CuSiO₃ (copper metasilicate) (No. 160) by ML-r2SCAN+U → formation energy -2.06 eV per atom
OH₄MoCl₆ (No. 15) by ML-r2SCAN+U+rVV10 → hole eff. mass 6.8 m_0
TaPd₂/ZnO(10-10) Schottky contact by ML-r²SCAN → interfacial energy 0.57 J/m^2
In₀.₂₅Ga₀.₇₅As/Al₀.₂₅Ga₀.₇₅As₀.₅P₀.₅ interface, (001) orientation, at the in-plane lattice constant of In₀.₅Al₀.₅As by ML-HSE06 with spin–orbit coupling (remark: this method failed a lab check) → barrier height for electrons going from In₀.₂₅Ga₀.₇₅As to Al₀.₂₅Ga₀.₇₅As₀.₅P₀.₅ 0.50 eV
BeSi–amorphous HfO₂ interface by ML-r²SCAN (remark: a learned potential made the glass) → unrelaxed Wad 2.76 J/m^2
(-121) Zn₂In₂NbN₅ surface (No. 1) by an ML model of the study of adsorption in HSE06 (starting from r2SCAN+rVV10's structures) → HSE06-calculated sulfur adsorption energy ΔE_S -0.54 eV
Zr₂Nb₃AlB₁₂ (No. 191) by ML-r²SCAN → formation energy -0.73 eV per atom
Hf₂BiSbRh₁₂ (No. 20) by ML-r²SCAN → plasma frequency ωp 3.73 eV
Os(0001) in contact with CdF₂(111) (fluorite structure) by ML-r2SCAN+rVV10 (remark: this method failed a lab check) → work of separation (WoS) 0.97 J/m^2
(210) LaCuSi surface (No. 198) by ML-r²SCAN → H adsorption energy (r2SCAN) -0.82 eV
TaNbGeO₇ (No. 8) by ML-DD-RSH-CAM with spin-orbit coupling → predicted energy band gap 5.25 eV
LiGe(NH2)3 (P3m1) by ML-r2SCAN and r2SCAN+rVV10 → high-frequency dielectric constant 2.96
a-Ba-Si-O (cation ratio Ba:Si = 71:29) by ML-r2SCAN with HSE06's shift (remark: a learned potential made the glass; this method failed a lab check) → predicted band gap energy by the Tauc method 4.73 eV
GaSnSe2S2 (Cm), at 300 K by ML-r2SCAN+U → isotopically pure κph 3.4 W/(m K)
Na₂InGaSb₄ (No. 14) by ML-r2SCAN+rVV10 → modulus of rigidity 17.9 GPa
Na₁₆In₈Al₈Se₃₁S (No. 1) by ML-HSEsol → predicted energy band gap 2.84 eV
amorphous Ge11O80Se9 by ML-r2SCAN with HSE06's shift (remark: a learned potential made the glass; this method failed a lab check) → predicted band gap energy by the Tauc method 4.47 eV
Rb₂ThTeO₆ (No. 225) by ML-r²SCAN → modulus of rigidity 84 GPa
TlH₂I₃ (No. 15) by ML-r2SCAN+rVV10 → electron band mass 0.57 m_0
TiSi2 on ZnO(10-10) by ML-r²SCAN → interfacial energy -0.30 J/m^2
(021) Ta₂Ni₃ surface (No. 63) by ML-r²SCAN → surface formation energy 2.70 J/m^2
Li4MoO5 (C2/c), (001) surface, from the bulk band edges by ML-HSE06 → ionisation energy 6.47 eV
a-Ga-Si-La-O (cation ratio Ga:Si:La = 49:38:13) by ML-r2SCAN+rVV10 (remark: a learned potential made the glass) → density 4.13 g/cm³
MgGe₄O₉ (No. 150) by ML-r²SCAN → high-frequency dielectric constant 3.16
F-43m GaSb(111)A on Fm-3m Na2Se(111) by ML-r2SCAN+rVV10 with HSE06 band edges → barrier height for holes going from GaSb to Na₂Se 2.23 eV
Cu₃Hf–amorphous ZrO₂ interface by ML-r²SCAN (remark: a learned potential made the glass; this method failed a lab check) → effective gate work function φm,eff 3.87 eV
Cr₃W₂O₁₅ (No. 82) by ML-r²SCAN → low-frequency dielectric constant 14.9
GaAs₀.₃₇₅Sb₀.₆₂₅/GaSb interface, (110) orientation, at the in-plane lattice constant of GaAs by ML-HSE06 with spin–orbit coupling (remark: this method failed a lab check) → barrier height for holes going from GaAs₀.₃₇₅Sb₀.₆₂₅ to GaSb -0.34 eV
CsGePrS3 (Cmcm) by ML-HSE06 → formation energy -1.44 eV per atom
V₂AlC/Si(110) Schottky contact, with P segregated at the interface by ML-r²SCAN → interfacial energy 0.34 J/m^2
C₁₀H₇ClN₂O₂ (No. 4) by ML-r2SCAN+rVV10 → electron band mass 7.1 m_0
AlSI (No. 198) by ML-r²SCAN → electron band mass 1.40 m_0